ML estimates for materials that may not exist (not first-principles results)

Compound; Symmetry; Functional; Effective mass of electrons [m₀]
monoclinic AlGa7TeO14; C2/c; ML-r2SCAN+rVV10; 0.91
orthorhombic CsPu2Cl7; Cmmm; ML-r2SCAN+rVV10; 13.8
orthorhombic Na2Cu2ZrTe4; C222; ML-r2SCAN+rVV10; 0.72
K2Sr4SiSnP6; P-1; ML-r2SCAN+rVV10; 0.82
C18H16N14O2Zn; P-1; ML-r2SCAN+rVV10; 9.1
tetragonal CdGa2Te3Se; I-4; ML-r2SCAN+rVV10; 0.164
tetragonal FrBa2Nb3O10; P4/mmm; ML-r²SCAN; 0.44
trigonal RbCaNpCl6; P-31c; ML-r2SCAN+rVV10; 40